Read every value below as a machine-learned estimate of what the stated method would give, not as a calculation or measurement. Some random noise has been added.

With exchange and correlation described by ML-HSE06, the defect binding energy (pair and separate parts all uncharged, positive means bound) for the N interstitial paired with Cu at an interstitial site at nearest-neighbour distance in InGaAs2 (P-4m2) is 1.8 eV.
The ML-r2SCAN result for the bulk-to-interface transfer energy (dopant energy at the best interface site minus that in the semiconductor) of a single W interstitial at the interface of Si(110) with an overlayer of NbH2 (relaxed from COD 9009022) (remark: an idealized interface) is -2.5 eV.
Using ML-HSE06, we find that the pair binding energy (neutral charge states, negative if unbound) for a pair of adjacent defects in CeO2 (Fm-3m) comprising an extra F atom between lattice sites and Sb substituting for O is 2.6 eV.
Our ML-HSE06 estimate of the binding energy (energy released when two neutral defects form a neutral pair) for substitutional S on the Se site directly beside a single Pd interstitial in ZnSe (F-43m) is about 0.7 eV.
In this work, the pair binding energy for a vacancy on the O sublattice paired with C on the Ge sublattice at nearest-neighbour distance in quartz-type GeO2 (remark: all defects neutral) at the ML-HSE06 level is 0.68 eV.
We consider a pair of adjacent defects in SiGe comprising Cu substituting for Ge and the Ag interstitial, for which the ML-HSE06 binding energy (energy released when two neutral defects form a neutral pair) is 1.1 eV.
Modelling a layer of Pd(001) on a substrate of PtCoO2(01-12) (delafossite structure) with 5.8e14 Zr atoms per square centimetre sandwiched between them (remark: this method has passed no lab check, and failed one on pairs that react) with ML-r2SCAN+rVV10, one finds that the impurity-modified work of separation is about 3.6 J/m2.
Question: For one Ti atom in an interstitial position attached to a vacancy decorated with three Al on adjacent substitutional sites in germanium, what is the sequential binding energy (energy with which the preformed neutral cluster holds one further neutral interstitial) in ML-HSE06? Answer: 2.2 eV.
Within the ML-r2SCAN approximation, the relaxed work of separation for delafossite-type PdCoO2(01-12) coated with Pt(001), with 4.4 O atoms per square nanometre at the boundary (remark: not checked against measurements) takes the value about 1.28 J/m2.
For the relaxed separation work (lower of the values for leaving the impurity on the film or on the substrate) for Sn(100) bonded to β-YF3-type YF3(010) with Mn at an areal density of 13.6 nm^-2 in between (remark: not checked against measurements), the ML-r2SCAN value is 0.6 J/m².
For a single Na interstitial placed at the amorphous La0.6Al0.4O1.5-on-Ge(001) interface (remark: an idealized interface; a learned potential made the glass), ML-r2SCAN gives the minimum segregation energy (interface minus semiconductor interior, at the most favourable site) as -2.7 eV.
The value we adopt for the ML-r2SCAN segregation energy per atom (most stable interface position minus a position inside the semiconductor) of one O atom in an interstitial position in the interfacial region of Er (hcp)/Si(001) (remark: an idealized interface) is -3.83 eV.
Result for the Pb(111)/molybdenum disilicide-type MoSi2(001) junction incorporating 5.9 F atoms per square nanometre (remark: this method has passed no lab check, and failed one on pairs that react), ML-r2SCAN+rVV10 level, relaxed work of adhesion: about 0.9 J/m2.
The overall cluster binding energy (all species neutral, positive when more stable than the fully separated parts) obtained with ML-HSE06 for a single InAs2V defect in Ge (Fd-3m) is 4.0 eV.
What does ML-HSE06 give for the neutral complex binding energy of SiGe, ordered as zinc blende (the real alloy is random) with Br at a site normally held by Ge sitting right next to the Ge vacancy? 2.6 eV.
